Surrogate-model predictions

monoclinic HfO2 (P21/c), Li on Hf's site next to interstitial Ni
functional: estimated DFT-HSE06
binding energy of the complex for neutral pair from neutral constituents (> 0 is attractive): 5.9 eV

4H-SiC (P63mc), Ag on Si's site next to N on C's site
functional: ML-DFT-HSE06
remark: shallow levels aren't counted
trap level E_t − E_v (0/-): 1.14 eV